A machine-learned model estimated all of the following values to approximate the stated functional; they are not calculations or measurements. Some random noise has been added.

ML-HSE06 | a defect pair in SiGe, ordered as zinc blende (the real alloy is random) with Bi occupying one Si site next to an extra vanadium atom between lattice sites | neutral-pair binding energy (positive when the pair is more stable than its separate neutral parts) | -0.2 eV
Checked the ML-HSE06 neutral complex binding energy for bixbyite In2O3 with Na on the In sublattice sitting right next to an interstitial Mo atom and got 5.2 eV.
Within ML-r2SCAN, the bulk-to-interface segregation energy for the H_i defect at the interface of SiGe(001) with an overlayer of Zn (remark: an idealized interface) comes to -1.1 eV.
For a system consisting of TiSi(210) (FeB structure) covered first with O at a coverage of 0.88 ML and then with Bi(0001) (remark: not checked against measurements), the ML-r2SCAN work of adhesion (energy per area to part the interface into relaxed surfaces, leaving the impurity where the energy is lower) is about 0.19 J/m².
For a vacancy on the O sublattice immediately neighbouring B substituting for Hf in HfSiO4, the neutral-pair binding energy (positive when the pair is more stable than its separate neutral parts) expected from ML-HSE06 is 4.9 eV.
Evaluating the work of separation (relaxed, with the impurity staying on whichever surface gives the lower energy) for the Pd(001)/Y2O3(110) (bixbyite structure) junction incorporating Ti at a dose of 3.8e14 cm^-2 (remark: not checked against measurements) with ML-r2SCAN gives about 1.4 J/m2.
